Surrogate-model predictions

- Pt(110) on a LiCoO2(10-14) substrate: ML-estimated r2SCAN+rVV10 (remark: this method failed a lab check: work of separation) work of separation 1.98 J/m²
- GeSb2Te4(0001) on an AgCu2PS4(010) substrate: ML-estimated r2SCAN+rVV10 work of separation 0.32 J/m²
- P-6m2 MoP(10-11) on Fm-3m PbSe(100): ML-estimated r2SCAN+rVV10 (remark: this method failed a lab check: work of separation) work of separation 1.75 J/m²
- I4/mcm V5Si3(101) on P-31c Ti6O(10-10): ML-estimated r2SCAN+rVV10 work of separation 4.76 J/m²